Estimated by a model fitted to DFT

baddeleyite-type hafnium dioxide, Cu_i–K_i center by ML-predicted HSE (remark: shallow levels aren't counted) => E(0/2-) - E_VBM 5.68 eV